{"formula": "Na3NO4", "sg": "Pbca", "xc": "ML-r2SCAN+SOC", "valence-band spin-splitting energy [meV]": 0.00}
{"formula": "Fr2CaPdCl6", "sg": "I4/mmm", "xc": "ML-r2SCAN+SOC", "valence-band spin-splitting energy [meV]": 0.00}